Task: estimate the ML-DFT-r2SCAN result for amorphous SiO$_2$ covered by Sn$_3$Ti (remark: a learned potential made the glass).
Answer: unrelaxed work of separation 0.09 J/m²